Surrogate-model predictions

{"compound": "Co2MnSi (110) (Fm-3m)/Na (110) (Im-3m) junction", "method": "ML-predicted r2SCAN+rVV10", "interface separation energy [J m⁻²]": 1.4}
{"compound": "Zr3O (10-11) (R-3c)/Zr5Al3C (10-11) (P6_3/mcm) junction", "method": "ML-predicted r2SCAN+rVV10", "interface separation energy [J m⁻²]": 3.2}
{"compound": "Fd-3m YPt2(100) on P4/nmm PrOBr(001)", "method": "ML-predicted r2SCAN+rVV10", "remark": "this method failed a lab check: work of separation", "interface separation energy [J m⁻²]": 0.6}
{"compound": "Co2MnGa (110) (Fm-3m)/PtTe2 (0001) (P-3m1) junction", "method": "ML-predicted r2SCAN+rVV10", "interface separation energy [J m⁻²]": 1.5}
{"compound": "NbSi2 (10-10) (P6_222)/YbPd (110) (Pm-3m) junction", "method": "ML-predicted r2SCAN+rVV10", "interface separation energy [J m⁻²]": 2.8}
{"compound": "GeTe (100) (Fm-3m)/AlO2H (100) (Pnma) junction", "method": "ML-predicted r2SCAN+rVV10", "interface separation energy [J m⁻²]": 0.3}
{"compound": "TbZn (111) (Pm-3m)/WN (0001) (P-6m2) junction", "method": "ML-predicted r2SCAN+rVV10", "interface separation energy [J m⁻²]": 4.6}
{"compound": "BN (0001) (P6_3/mmc)/Ca3SiO (110) (Pnma) junction", "method": "ML-predicted r2SCAN+rVV10", "interface separation energy [J m⁻²]": 0.4}
{"compound": "Mg3BN3 (10-10) (P6_3/mmc)/MgI2 (0001) (P-3m1) junction", "method": "ML-predicted r2SCAN+rVV10", "interface separation energy [J m⁻²]": 0.3}
{"compound": "P63/mmc Mo2GaC(0001) on Fd-3m LaNi2(111)", "method": "ML-predicted r2SCAN+rVV10", "interface separation energy [J m⁻²]": 3.1}
{"compound": "Fm-3m Pt(111) on Pnnm CrB4(001)", "method": "ML-predicted r2SCAN+rVV10", "interface separation energy [J m⁻²]": 4.7}
{"compound": "I-42d CuBSe2(110) on Fm-3m LiBr(100)", "method": "ML-predicted r2SCAN+rVV10", "interface separation energy [J m⁻²]": 0.2}
{"compound": "V8N (100) (P4_2/mnm)/TaB2 (10-12) (P6/mmm) junction", "method": "ML-predicted r2SCAN+rVV10", "interface separation energy [J m⁻²]": 5.1}
{"compound": "ZrO2 (110) (Pca2_1)/Sr3SiO (100) (Pnma) junction", "method": "ML-predicted r2SCAN+rVV10", "interface separation energy [J m⁻²]": 1.5}
{"compound": "V5Si3 (100) (I4/mcm)/TlBr (110) (Pm-3m) junction", "method": "ML-predicted r2SCAN+rVV10", "remark": "this method failed a lab check: work of separation", "interface separation energy [J m⁻²]": 1.6}
{"compound": "Fm-3m Co2MnSi(111) on P63/mmc BN(0001)", "method": "ML-predicted r2SCAN+rVV10", "remark": "this method failed a lab check: work of separation", "interface separation energy [J m⁻²]": 0.7}
{"compound": "Pm-3m KZnF3(100) on Pnnm RuP2(101)", "method": "ML-predicted r2SCAN+rVV10", "interface separation energy [J m⁻²]": 1}
{"compound": "ScB2 (11-20) (P6/mmm)/NaLuS2 (10-14) (R-3m) junction", "method": "ML-predicted r2SCAN+rVV10", "remark": "this method failed a lab check: work of separation", "interface separation energy [J m⁻²]": 1.2}
{"compound": "Fm-3m HgF2(100) on P4/nmm SrHCl(001)", "method": "ML-predicted r2SCAN+rVV10", "interface separation energy [J m⁻²]": 1.1}
{"compound": "P63/mmc VP(10-10) on I4/mmm TiAl3(001)", "method": "ML-predicted r2SCAN+rVV10", "interface separation energy [J m⁻²]": 3.2}
{"compound": "Sc3InN (111) (Pm-3m)/Rb2CaH4 (001) (I4/mmm) junction", "method": "ML-predicted r2SCAN+rVV10", "remark": "this method failed a lab check: work of separation", "interface separation energy [J m⁻²]": 1}
{"compound": "Os (0001)/fluorite-structured ThO2 (110)", "method": "ML-predicted r2SCAN+rVV10", "remark": "this method failed a lab check: a work of adhesion's change between two substrates", "work of interfacial separation per unit area [J m⁻²]": 1.1}
{"compound": "Te2SO7 (010) (Pmn2_1)/ZrSiO4 (110) (I4_1/amd) junction", "method": "ML-predicted r2SCAN+rVV10", "interface separation energy [J m⁻²]": 0.3}
{"compound": "Co (110) (Fm-3m)/Cr2AlC (0001) (P6_3/mmc) junction", "method": "ML-predicted r2SCAN+rVV10", "interface separation energy [J m⁻²]": 5.1}